Estimates, from a fitted model

# ML-estimated lattice constant a [ångströms]; ML-estimated formation enthalpy per atom [eV atom⁻¹]; ML-estimated volume per atom [Å^3]
rhombohedral Br9 Dy2 K3 [R-3c]: 9.84, -2.13, 33.9
rhombohedral Fe6 Yb1 [R-3m]: 6.256, -0.05, 13.91
tetragonal Gd2 La3 Si4 [P41212]: 7.70, -0.81, 25.9
cubic Ni0.9W0.1 [Fm-3m]: 6.62, -0.05, 11.25
tetragonal O2 Rh2 Sm1 [I4/mmm]: 3.954, -1.80, 13.39
Ta2W2O11 [R-3m]: 5.754, -2.55, 15.74
hexagonal LuFe0.88Mn0.12O3 [P63cm]: 6.299, -2.85, 12.05
rhombohedral NaAl0.4Co0.6O2 [R-3m]: 3.037, -2.13, 9.59
hexagonal Ga1 Pt1 Ru1 [P-62c]: 5.384, -0.38, 14.40
RbMgAs [P4/nmm]: 4.605, -0.80, 28.7
tetragonal LaFe1.35Ni0.45As2 [I4/mmm]: 4.083, -0.82, 18.35
Ca3PbCdO6 [R-3c]: 8.92, -2.34, 13.64
tetragonal C4 Ce1 Co9 [I4/mcm]: 7.10, -0.13, 10.41
cubic Cu1 O4 P2 [Fd-3m]: 10.09, -1.82, 13.30
EuRh5 [P6/mmm]: 5.148, -0.21, 16.87
tetragonal Li8 N2 S1 [I41md]: 5.926, -0.73, 11.03